Surrogate-model predictions for real and hypothetical materials.

CdPt4Pd4 (I4/mmm)
functional: ML-DFT-r2SCAN
shear modulus of elasticity: 60 GPa

Sr6EuZrZnB7O21 (P1)
functional: ML-DFT-r2SCAN
shear modulus of elasticity: 40 GPa

B2CS (I-42d)
functional: ML-r²SCAN+rVV10
shear modulus of elasticity: 203 GPa

Co4Si3 (Pnma)
functional: ML-DFT-r2SCAN
shear modulus of elasticity: 113 GPa

WSc2Si3 (R3m)
functional: ML-DFT-r2SCAN
shear modulus of elasticity: 87 GPa

Ba4Ca14Mg3Al4Ag2 (P-31m)
functional: ML-DFT-r2SCAN
shear modulus of elasticity: 13 GPa

SnGaSr2N3 (Pnma)
functional: ML-DFT-r2SCAN
shear modulus of elasticity: 46 GPa

LuHCl2 (P21/m)
functional: ML-r²SCAN+rVV10
shear modulus of elasticity: 18 GPa